Neural-network predictions for known or invented materials:

ML-r2SCAN+rVV10 run on a-Ge26.9Ta5.5O67.6 (remark: a learned potential made the glass) finished: ΔE_form = -1.97 eV per atom
ML-r2SCAN+rVV10 run on amorphous Si76W24 oxide (remark: a learned potential made the glass) finished: ΔE_form = -2.71 eV per atom
ML-r2SCAN+rVV10 run on a-Lu–Ti–Zr–O–N (25 at.% Lu, 14 at.% Ti, 3.4 at.% Zr, 28.8 at.% O and 28.8 at.% N) (remark: a learned potential made the glass) finished: ΔE_form = -2.62 eV per atom
ML-r2SCAN+rVV10 run on a-Si–Ba–Pb–O–N (18.9 at.% Si, 12 at.% Ba, 12 at.% Pb, 47.3 at.% O and 9.7 at.% N) (remark: a learned potential made the glass) finished: ΔE_form = -2.46 eV per atom